Values estimated by a neural network for known or invented materials

We ran ML-r2SCAN with hybrid band edges on Ga₂AsP with an amorphous B₀.₆Ti₀.₄N₁.₁₃ overlayer (remark: a learned potential made the glass; this method failed a lab check) and found that its ΔE_c (B₀.₆Ti₀.₄N₁.₁₃ relative to Ga₂AsP) is 0.57 eV.
We ran ML-r2SCAN and r2SCAN+rVV10 on Mg₈Zn₂Te₅Se₅ (space group C222₁) and found that its static dielectric constant ε_0 is 7.6.
We ran ML-r2SCAN+rVV10 on CuZnPS₄ (space group I-4) and found that its α_V/3 at 300 K is 9.9 ppm/K.
When Co₂GaF₇ (space group P2₁/c) is calculated with ML-r2SCAN+U and HSE06, the static dielectric constant ε_0 is 6.14.
We ran an ML model of the study of a defect (r2SCAN+rVV10, against HSE06's band edges) on the Nd_Zn defect in Zn₄InAsSe₄ (space group R3m) (remark: further charges may be stable) and found that its ΔE_f of the defect at midgap under optimal growth conditions for its formation is 1.49 eV.
When Y solute in Co at 750 K is calculated with ML-r2SCAN, the grain-boundary segregation free energy ΔG_seg is -1.49 eV.
When interstitial O (Oᵢ) diffusion in Ag₂ZnRuO₄ (space group C2/c) (ion charge: -2, path: the easiest) is calculated with ML-HSE06 on a learned potential's paths, the migration energy is 0.85 eV.
We ran ML-r2SCAN on glassy Si₂₇.₁Nb₅.₉O₆₃N₄ (remark: a learned potential made the glass) and found that its dielectric constant κ (static) is 5.44.